# Predictions of a model fitted to DFT for real and hypothetical materials (not first-principles results)

amorphous Zr66Ca34 oxide; ML-r2SCAN+rVV10 (remark: a learned potential made the glass); formation energy: -3.6 eV/atom
Cs$_{2}$Bi$_{2}$Al$_{2}$O$_{7}$ in P-3m1; ML-HSE; predicted band gap: 4.7 eV